A fitted model's guesses for known or invented materials

K3La2Al3IrO12 (Cm, No. 8), O self-interstitial by ML-r2SCAN with HSE06 band edges (remark: further charges may be stable) → (+1/0) CTL above the VBM 0.87 eV
Co2CdSiTe4 (I-42m, No. 121), In incorporated on the Cd sublattice by ML-HSE06 (remark: further charges may be stable) → (+1/0) CTL above the VBM 1.08 eV
GaIn7N8 (Cm, No. 8), N-site vacancy by ML-r2SCAN with HSE06 band edges (remark: further charges may be stable) → (+1/0) CTL above the VBM 0.90 eV
CaIn2TiO6 (R3, No. 146), La incorporated on the Ca sublattice by ML-HSE06 (remark: further charges may be stable) → (+1/0) CTL above the VBM 3.99 eV
Y2GeO5 (Pnma, No. 62), O self-interstitial by ML-HSE06 (remark: further charges may be stable) → (+1/0) CTL above the VBM 1.02 eV
SiC (P6_3mc, No. 186), N incorporated on the C sublattice by ML-HSE06 (remark: further charges may be stable) → (+1/0) CTL above the VBM 2.94 eV
PbSn4O10 (P4_2/mnm, No. 136), Ni incorporated on the O sublattice by ML-r2SCAN with HSE06 band edges (remark: further charges may be stable) → (+1/0) CTL above the VBM 2.03 eV
Na2Mg(SO4)2·16H2O (P-1), H vacancy by ML-r2SCAN+rVV10 with HSE06 band edges (remark: further charges may be stable) → (+1/0) CTL above the VBM 1.23 eV
CdMgTe2 (I-42d, No. 122), Mg self-interstitial by ML-HSE06 (remark: further charges may be stable) → (+1/0) CTL above the VBM 2.28 eV
HgAl2SiAs4 (I-42m, No. 121), Sr incorporated on the Al sublattice by ML-r2SCAN+rVV10 with HSE06 band edges (remark: further charges may be stable) → (+1/0) CTL above the VBM 0.25 eV
CdZn3S4 (P-43m, No. 215), vanadium incorporated on the Zn sublattice by ML-DD-RSH-CAM (remark: further charges may be stable) → (+1/0) CTL above the VBM 2.07 eV
Ga2In4S9 (P-3c1, No. 165), S-on-Ga antisite by ML-r2SCAN with HSE06 band edges (remark: further charges may be stable) → (+1/0) CTL above the VBM 1.11 eV
Ag3InHfO5 (P2/c, No. 13), Ag-on-Hf antisite by ML-DD-RSH-CAM (remark: further charges may be stable) → (+1/0) CTL above the VBM 0.36 eV
Bi2(SeO3)2(SeO4) (C2/c), Cl on O's site by ML-HSE06 (remark: further charges may be stable) → (+1/0) CTL above the VBM 2.49 eV
Cs2Ca2SnH5RhAu2 (I4mm), S on H's site by ML-HSE06 (remark: further charges may be stable) → (+1/0) CTL above the VBM 0.83 eV
Mo2SeS3 (P3m1, No. 156), interstitial H by ML-HSE06 (remark: further charges may be stable) → (+1/0) CTL above the VBM 1.03 eV
NaBaB5O9 (P2_1/c, No. 14), Ba-on-Na antisite by ML-r2SCAN with HSE06 band edges (remark: further charges may be stable) → (+1/0) CTL above the VBM 6.03 eV
SrWMoO7 (P2_1/c, No. 14), O self-interstitial by ML-r2SCAN with HSE06 band edges (remark: further charges may be stable) → (+1/0) CTL above the VBM 1.60 eV
Al2O3 (C2/m, No. 12), Se incorporated on the O sublattice by ML-r²SCAN (remark: further charges may be stable) → (+1/0) CTL above the VBM 1.52 eV
Fe7Ta3O18 (P1), Ru on Ta's site by ML-HSE06 (remark: further charges may be stable) → (+1/0) CTL above the VBM 0.60 eV
chalcopyrite-type CuPN2, Cr incorporated on the Cu sublattice by ML-r2SCAN with HSE06 band edges (remark: further charges may be stable) → (+1/0) CTL above the VBM 2.13 eV
BaS2 (C2/c), As on S's site by ML-HSE06 (remark: further charges may be stable) → (+1/0) CTL above the VBM 0.66 eV
BaCa2P2 (P-3m1, No. 164), Li incorporated on the Ca sublattice by ML-r2SCAN+rVV10 with HSE06 band edges (remark: further charges may be stable) → (+1/0) CTL above the VBM 0.19 eV
PtGeSe (Pca2_1, No. 29), I incorporated on the Se sublattice by ML-DD-RSH-CAM (remark: further charges may be stable) → (+1/0) CTL above the VBM 0.76 eV
Sn2Bi6Se4S7 (I422, No. 97), O incorporated on the S sublattice by ML-r2SCAN+rVV10 with HSE06 band edges (remark: further charges may be stable) → (+1/0) CTL above the VBM 0.03 eV
Ge2Te2S (P1, No. 1), Ge-on-S antisite by ML-r2SCAN+rVV10 with HSE06 band edges (remark: further charges may be stable) → (+1/0) CTL above the VBM 0.41 eV
BiAsO4 (P21/c), N on O's site by ML-HSE06 (remark: further charges may be stable) → (+1/0) CTL above the VBM 0.98 eV
Cu2Al2Te3Se (C2, No. 5), Mn incorporated on the Cu sublattice by ML-HSE06 (remark: further charges may be stable) → (+1/0) CTL above the VBM 1.68 eV
Ca2Sb2S7 (Cmc21), interstitial H by ML-r2SCAN with HSE06 band edges (remark: further charges may be stable) → (+1/0) CTL above the VBM 1.52 eV
Cd3ZnSe4 (P-43m, No. 215), Li incorporated on the Zn sublattice by ML-HSE06 (remark: further charges may be stable) → (+1/0) CTL above the VBM 0.02 eV
BaY2Si2O7F2 (P-1, No. 2), Mg incorporated on the Y sublattice by ML-r2SCAN with HSE06 band edges (remark: further charges may be stable) → (+1/0) CTL above the VBM 0.78 eV
HfTiO4 (P2/c, No. 13), Ti-site vacancy by ML-r2SCAN with HSE06 band edges (remark: further charges may be stable) → (+1/0) CTL above the VBM 1.39 eV